Learned estimates of DFT results for real and hypothetical materials (not simulated directly)

[ML-r2SCAN and HSE06] Tl2CaSe2 (space group No. 72): εs = 20.2
[ML-r2SCAN and r2SCAN+rVV10] CsBiS2 (space group No. 14): εs = 16.7
[ML-DFT (r2SCAN)] Sr3Ga2N4 (space group No. 15): εs = 19.1
[ML-DFT (r2SCAN)] In2AlAs3 (space group Cc): εs = 13.2
[ML-DFT (r2SCAN)] LaYO2F2 (space group P4mm): εs = 16.2
[ML-hybrid DFT (HSE06)] BiAuO2 (space group No. 194): εs = 20.9
[ML-r2SCANh] SrCr3O10 (space group No. 14): εs = 8.5
[ML-DFT (r2SCAN)] Sr4NpAlInO9 (space group No. 5): εs = 16.3
[ML-r2SCAN and r2SCAN+rVV10] Zn2TeSe (space group No. 135): εs = 10.0
[ML-r2SCANh] AcGaB26As27P (space group No. 5): εs = 10.9
[ML-DFT (r2SCAN)] Na3La3Bi4O12 (space group C2/m): εs = 18.1
[ML-DFT (r2SCAN)] NaH (space group No. 3): εs = 7.3
[ML-r2SCAN, with HSE06's ε∞] Ba3NiO4 (space group No. 161): εs = 21.9
[ML-r2SCAN+U, with HSE06's ε∞] johannsenite (CaMnSi2O6): εs = 8.8
[ML-DFT (r2SCAN)] Ba8Np6Nb4O29 (space group Pnma): εs = 32.7
[ML-hybrid DFT (HSE06)] UReO6 (space group P21/m): εs = 15.5
[ML-r2SCANh] Na2Te4O9 (space group No. 2): εs = 15.4
[ML-r2SCANh] Y2WO6 (space group No. 15): εs = 17.4
[ML-r2SCAN+U, with HSE06's ε∞] CrNbO4 (space group No. 12): εs = 12.7
[ML-DFT (r2SCAN)] ZnGa2SnP4 (space group No. 31): εs = 11.9
[ML-r2SCAN+U and HSE06] HfZrNb2Fe2O12 (space group No. 15): εs = 35.8
[ML-DFT (r2SCAN)] Fr3Li6Te3As5 (space group C2/c): εs = 11.8
[ML-r2SCAN and r2SCAN+rVV10] LiIn2Br3 (space group Pnma): εs = 26.3
[ML-r2SCAN and r2SCAN+rVV10] Cs2RbAg3P2 (space group R-3m): εs = 10.8
[ML-PBEsol+U] LuFeH2O4 (space group P2/m): εs = 17.2
[ML-PBE0] Ba2SrNpO6 (space group No. 14): εs = 16.8
[ML-r2SCANh] SrO3 (space group No. 41): εs = 8.7
[ML-DFT (r2SCAN)] KNa3Ag4Se3O (space group P-4m2): εs = 13.3
[ML-DFT (r2SCAN)] KGe3NbO9 (space group P-6c2): εs = 10.0
[ML-r2SCANh] MgAl3GeN5 (space group R3): εs = 8.0
[ML-PBEsol+U] Co3Ni3B4O12 (space group No. 6): εs = 9.0
[ML-r2SCAN and r2SCAN+rVV10] KNdCl4 (space group I41/amd): εs = 7.0